Estimates for ideal, clean interfaces

1. P-6m2 MoP(0001) on Pnma YScO3(001): ML-predicted r2SCAN+rVV10 (remark: this method failed a lab check: work of separation) work of separation 2.18 J/m²
2. δ-Ni2Si(100)/SnSe(100) [Pnma] stack: ML-predicted r2SCAN+rVV10 (remark: this method failed a lab check: work of separation) work of separation 1.46 J/m²